Properties predicted by machine learning for known or invented materials (not calculations):

Calculations on Ag1 Bi4 La2 in P-4m2 with ML-r2SCAN+rVV10 yield an elastic stiffness C13 of 44 GPa.
Calculations on Ba9Zn6P4Se8 in C2/m with ML-r2SCAN yield an elastic stiffness C13 of 27 GPa.
Calculations on HfSnCO in R3m with ML-r2SCAN yield an elastic stiffness C13 of 25 GPa.
Calculations on Mg2 N1 Si1 in P2_1/m with ML-r2SCAN yield an elastic stiffness C13 of 36 GPa.
Calculations on S12 Ta7 in C2/m with ML-r2SCAN+rVV10 yield an elastic stiffness C13 of 32 GPa.
With ML-r2SCAN+rVV10, we obtain for Ca1 S5 Zr1 in C2 an elastic stiffness C13 of 24 GPa.
With ML-r2SCAN, we obtain for Ag2 Al1 Cr1 S4 in P1 an elastic stiffness C13 of 51 GPa.
With ML-r2SCAN+rVV10, we obtain for H3 N7 O3 S3 in Cm an elastic stiffness C13 of 10 GPa.
Calculations on Rh9 Ta2 Zn1 in P4/mmm with ML-r2SCAN yield an elastic stiffness C13 of 203 GPa.
With ML-r2SCAN, we obtain for Al1 Cu1 Ir3 Pt3 in P2/c an elastic stiffness C13 of 197 GPa.
Calculations on Co1 Ni3 Zr4 in Pmm2 with ML-r2SCAN yield an elastic stiffness C13 of 112 GPa.
With ML-r2SCAN, we obtain for Rh1 Y2 in I4/mmm an elastic stiffness C13 of 46 GPa.
Calculations on ordered Al0.5Ga0.5Bi in C2/m with ML-r2SCAN+rVV10 yield an elastic stiffness C13 of 23 GPa.
With ML-r2SCAN+rVV10, we obtain for As2 La4 Se1 Y1 in P2/m an elastic stiffness C13 of 42 GPa.
With ML-r2SCAN, we obtain for Ru4 Si2 Y1 in Pnnm an elastic stiffness C13 of 158 GPa.
Calculations on Al6 La1 Zn2 in P4/mmm with ML-r2SCAN yield an elastic stiffness C13 of 62 GPa.
With ML-r2SCAN, we obtain for Ag1 O6 Sb1 W1 in P-31c an elastic stiffness C13 of 39 GPa.
With ML-r2SCAN, we obtain for Ba1 In4 La1 in Imm2 an elastic stiffness C13 of 26 GPa.
Calculations on Li3Sc5HgW3N12 in R3m with ML-r2SCAN yield an elastic stiffness C13 of 59 GPa.
Calculations on Fe1 Ga1 Pd2 in P4/mmm with ML-r2SCAN yield an elastic stiffness C13 of 146 GPa.
With ML-r2SCAN+rVV10, we obtain for ordered CaTe0.75S0.25 in Cmmm an elastic stiffness C13 of 32 GPa.
With ML-r2SCAN+rVV10, we obtain for Al1 Cd1 Cu2 Se4 in I-4 an elastic stiffness C13 of 58 GPa.
With ML-r2SCAN, we obtain for Ag6 F36 Tl1 V5 in C2/m an elastic stiffness C13 of 22 GPa.
With ML-r2SCAN+rVV10, we obtain for Cl1 Cu1 Ge9 H16 N1 O8 in P-1 an elastic stiffness C13 of 11 GPa.
With ML-r2SCAN+U, we obtain for Cu2 Ni1 O5 Zn1 in R-3m an elastic stiffness C13 of 124 GPa.
With ML-r2SCAN+rVV10, we obtain for C6H6N9Li3O3 in P-62c an elastic stiffness C13 of 20 GPa.
Calculations on YCuZnSi2 in I-4m2 with ML-r2SCAN yield an elastic stiffness C13 of 81 GPa.
Calculations on Ge2 Ir1 Ni1 Y1 in I-4m2 with ML-r2SCAN yield an elastic stiffness C13 of 112 GPa.
With ML-r2SCAN, we obtain for Pt6Rh2Ni in P-3m1 an elastic stiffness C13 of 179 GPa.
With ML-r2SCAN, we obtain for Pd2 Pt1 Y5 in I4/mcm an elastic stiffness C13 of 62 GPa.
Calculations on Au3 Hf3 Ir2 in P-62m with ML-r2SCAN yield an elastic stiffness C13 of 128 GPa.
With ML-r2SCAN, we obtain for As5 Co5 Ta4 in I-4 an elastic stiffness C13 of 120 GPa.